Machine-learning estimates, not calculations

estimated DFT-HSE06 gives Ga at the Al position complexed with Mo at the Al position in wurtzite AlN in #186 (remark: shallow levels aren't counted) a (3+/2+) charge transition level above the VBM of 0.97 eV.
ML-DFT-r2SCAN gives Al migration by the interstitial mechanism in TiO2 in I41/amd (anatase, charge +1) a migration barrier of 1.37 eV.
ML-predicted DFT-HSE06 predicts that Al at the Ga position complexed with Fe at the Ga position in β-Ga2O3 (remark: shallow levels aren't counted) has an acceptor ionization energy (0/1−) of 3.78 eV.
ML-estimated DFT-HSE06 predicts that S at the F position complexed with Ni at an interstitial site in fluorite CaF2 has a binding energy for Fermi level at the conduction band minimum (energy released on pairing) of 0.25 eV.
ML-predicted DFT-HSE06 gives Hf at the In position complexed with C at an interstitial site in c-In2O3 a binding energy for neutral pair from neutral constituents (energy released on pairing) of 0.31 eV.
ML-estimated DFT-HSE06 gives Zn at the B position complexed with Zn at the B position in cubic BAs a binding energy for Fermi level at the valence band maximum (energy released on pairing) of 0.29 eV.
surrogate DFT-HSE06 predicts that a single vacancy complexed with Cu at an interstitial site in C in #227 (remark: shallow levels aren't counted) has a (1−/2−) charge transition level above the VBM of 4.71 eV.
ML-predicted DFT-HSE06 gives N at the O position complexed with Si at the La position in rhombohedral perovskite LaAlO3 a binding energy for N_O^{••••} + Si_La^{••} -> (N_O–Si_La)^{••••••} (energy released on pairing) of 1.15 eV.
ML-estimated DFT-HSE06 predicts that Ag on a lattice site complexed with Pd on a lattice site in diamond cubic Si (remark: shallow levels aren't counted) has an acceptor ionization energy (0/1−) of 0.62 eV.
ML-predicted DFT-HSE06 predicts that Si on Ga's site next to interstitial Li in zinc-blende GaAs in F-43m (remark: shallow levels aren't counted) has a (2+/0) charge transition level above the VBM of 1.22 eV.
ML-predicted DFT-HSE06 predicts that C at the O position complexed with Sc at the Si position in alpha-quartz SiO2 in #154 (remark: shallow levels aren't counted) has a (3+/1+) charge transition level below the CBM of 6.07 eV.
estimated DFT-r2SCAN gives migration of the Ta interstitial in zinc-blende ZnS in #216 (1+ charge state) a migration barrier of 1.13 eV.
ML-estimated DFT-HSE06 gives Na at an interstitial site complexed with Na at an interstitial site in α-Al2O3 (remark: shallow levels aren't counted) a (2+/0) charge transition level above the VBM of 6.84 eV.
ML-estimated DFT-HSE06 predicts that Cl at the Si position complexed with a vacant C site in 4H-SiC has a binding energy for Cl_Si′ + Va_C′ -> (Cl_Si–Va_C)′′ (energy released on pairing) of 3.62 eV.
estimated DFT-HSE06 predicts that Li at the Sn position complexed with Li at the Sn position in rutile SnO2 (remark: shallow levels aren't counted) has a (1+/0) charge transition level above the VBM of 0.35 eV.
ML-predicted DFT-HSE06 predicts that La at the Sn position complexed with Mn at the Sn position in α-SnO (remark: shallow levels aren't counted) has a (1+/0) charge transition level above the VBM of 0.25 eV.
ML-estimated DFT-HSE06 predicts that As on Si's site next to Hf on Si's site in beta-Si3N4 in P63/m (remark: shallow levels aren't counted) has a (2−/3−) charge transition level above the VBM of 4.99 eV.
ML-estimated DFT-HSE06 predicts that migration of the Se interstitial in polar orthorhombic HfO2 in #29 (2- charge state) has a migration barrier of 1.12 eV.
ML-estimated DFT-HSE06 gives C on In's site next to Cl on P's site in zinc-blende InP in F-43m a binding energy for C_In′ + Cl_P^{×} -> (C_In–Cl_P)′ (energy released on pairing) of 1.64 eV.
ML-estimated DFT-HSE06 gives H at an interstitial site complexed with vanadium at an interstitial site in wurtzite ZnO a binding energy for H_i^{•} + vanadium_i^{•} + 2 e⁻ -> (H_i–vanadium_i)^{×} (energy released on pairing) of -0.07 eV.
surrogate DFT-HSE06 predicts that migration of the B interstitial in α-quartz GeO2 in #152 (3+ charge state) has a migration barrier of 0.84 eV.
ML-DFT-HSE06 gives migration of the Mn interstitial in diamond-cubic Ge in #227 (2+ charge state) a migration barrier of 0.61 eV.
ML-DFT-HSE06 gives migration of the Mo interstitial in monoclinic ZrO2 in #14 (6+ charge state) a migration barrier of 2.2 eV.
ML-estimated DFT-HSE06 gives Mg at the Zr position complexed with a vacant O site in ordered Hf0.5Zr0.5O2 in #7 (an ordered alloy) (remark: shallow levels aren't counted) a (2+/0) charge transition level above the VBM of 1.04 eV.